Machine-learning estimates, not calculations

According to ML-HSE06, one Li atom in place of a host Al atom and a single Hf atom replacing Al side by side in alpha-Al2O3 (space group R-3c) (remark: shallow levels aren't counted) has a thermodynamic +1/0 level above the valence band of 0.86 eV.

At the estimated HSE06 level, the Mn_C-C_i pair in 4H-SiC (remark: shallow levels aren't counted) shows a location of ε(+2/+1) above the valence band edge of 0.73 eV.

According to ML-HSE06, substitutional La on the Si sublattice next to a V_Si vacancy in zircon-type ZrSiO4 has a binding energy (positive if they attract) (Fermi level at the valence band's top) of 2.25 eV.

According to ML-estimated HSE06, Sr occupying one Si site paired with an empty O lattice site at nearest-neighbour distance in α-quartz SiO2 has a pair binding energy at total charge -2 of 1.27 eV.

At the surrogate HSE06 level, the Cd_Hf-Mn_i pair in polar orthorhombic HfO2 shows a binding energy with pair and constituents neutral of 5.7 eV.

At the estimated r2SCAN level, mobile interstitial W in charge state +1 in SnO2 (rutile) shows a migration barrier of 1.11 eV.

According to ML-HSE06, a nearest-neighbor pair of Mg at a B site and a Hf atom occupying a B site in h-BN (space group P63/mmc) (remark: shallow levels aren't counted) has a transition level above valence band (+2/+1) of 0.43 eV.

At the surrogate HSE06 level, the first-neighbour pair formed by Mn occupying one Al site and the Mn_Al substitutional defect in wurtzite AlN (remark: shallow levels aren't counted) shows a ε(+2/+1) above the valence band maximum of 0.77 eV.

According to ML-HSE06, Li at a site normally held by C directly beside one N atom in place of a host C atom in C (space group Fd-3m) (remark: shallow levels aren't counted) has a +1/0 thermodynamic level (from VBM) of 0.84 eV.

According to surrogate HSE06, a nearest-neighbor pair of a F_i interstitial and a C interstitial in c-BAs has a binding energy at E_F = mid-gap of 0.82 eV.

At the ML-HSE06 level, an Au_Si substitution paired with Ti in place of one Si atom in diamond cubic Si shows an energy gain upon Au_Si(+1) + Ti_Si(0) → Au_Si–Ti_Si(+1) of 0.67 eV.

At the ML-estimated HSE06 level, a complex of the O interstitial and a single Si atom replacing Ga at nearest-neighbour separation in wurtzite GaN (space group P63mc) (remark: shallow levels aren't counted) shows a transition level above valence band (+1/-1) of 2.28 eV.

According to ML-predicted HSE06, Se migration by the interstitial mechanism in HfZrO4 (space group Pc) (ordered ferroelectric, charge +2) has a diffusion barrier of 1.49 eV.

At the ML-estimated HSE06 level, the Ge_Ti-H_i pair in anatase TiO2 shows a binding energy (positive if they attract) (Ge_Ti(0) + H_i(+1) → Ge_Ti–H_i(+1)) of 0.1 eV.

According to ML-HSE06, substitutional silver on the silicon sublattice paired with niobium replacing a silicon atom in SiGe, ordered as zinc blende (the real alloy is random) (remark: shallow levels aren't counted) has a 0/-1 charge-state transition energy above the VBM of 0.45 eV.

At the estimated HSE06 level, P at a Ga site paired with a Sb_Ga substitution in β-Ga2O3 (remark: shallow levels aren't counted) shows an energy of the +4/+2 transition above the valence band top of 2.59 eV.

At the ML-HSE06 level, a Mo atom occupying a W site paired with a Fe interstitial in tungstenite (WS2) (space group P63/mmc) shows a fixed-charge binding energy for Mo_W(0) + Fe_i(+2) → Mo_W–Fe_i(+2) of -0.03 eV.

According to estimated HSE06, vacancy-mediated Ta_Zn (V_Zn partner) with charge -2 in ZnSe (zinc-blende) has a long-range migration barrier of 1.7 eV.

According to ML-predicted HSE06, a nearest-neighbor pair of substitutional Y on the Zr sublattice and a P atom occupying an O site in monoclinic ZrO2 (space group P21/c) has a E_B (neutral) of 2.58 eV.

At the estimated HSE06 level, the nearest-neighbour pair of Cl substituting for O and Ca occupying one Ge site in rutile GeO2 shows a binding energy associated with Ca_Ge(+1) + Cl_O(+1) → Ca_Ge–Cl_O(+2) of 0.54 eV.

At the ML-estimated HSE06 level, a nearest-neighbor pair of a N interstitial and Al replacing an In atom in bixbyite In2O3 (space group Ia-3) shows a binding energy of the +2 complex of 0.77 eV.

According to estimated HSE06, a chlorine atom at an interstitial site beside nitrogen at a germanium site in Ge-I has a binding energy (positive if they attract) (N_Ge(-1) + Cl_i(+1) → N_Ge–Cl_i(0)) of 1.91 eV.

At the surrogate HSE06 level, the +3 state of the Al interstitial in Cu2O (cuprite) shows a migration enthalpy of 0.79 eV.

According to surrogate HSE06, the nearest-neighbour configuration of the Ag-on-La substitution and substitutional Nb on the La site in hexagonal La2O3 has a pair binding energy (Ag_La(-1) + Nb_La(+2) → Ag_La–Nb_La(+1)) of 0.69 eV.

At the surrogate HSE06 level, the C_O-Si_O complex in B4 ZnO (remark: shallow levels aren't counted) shows a transition level below conduction band (+1/0) of 0.96 eV.